ML estimates.

We ran ML-r2SCAN with HSE06 band edges on a Ba contact on BP(110) (remark: this method failed a lab check) and found that its n-type Schottky barrier is 1.23 eV. We ran ML-HSE06 on AlP9H28C23 (P-1) and found that its predicted band-gap energy is 3.79 eV. When crystalline HfNbC2/amorphous ZrO2, interfacial oxygen 4.5 nm⁻² is calculated with ML-r2SCAN (remark: a learned potential made the glass; this method failed a lab check), the effective work function is 3.56 eV. When Fm-3m NaF(100) on P21/m HfSe3(10-1), fit 4 is calculated with ML-r2SCAN+rVV10 with HSE06 band edges, the valence band step from the substrate to the film is -4.05 eV. We ran ML-r2SCAN+rVV10 on a-Ag15Ge24Se42Te19 (remark: a learned potential made the glass) and found that its formation energy per atom (E_form) is -0.08 eV/atom. When TiO5Se (Pnma) is calculated with ML-r2SCAN, the static dielectric constant ε0 is 17.4. We ran ML-PBEsol on Pt4Ni4Ca (I4/mmm) and found that its bulk modulus B0 is 189 GPa. We ran ML-HSE06 with spin–orbit coupling on Al0.875Ga0.125Sb/In0.875Ga0.125As on GaSb(001) (remark: this method failed a lab check) and found that its conduction band step from the first layer to the second layer is -1.40 eV.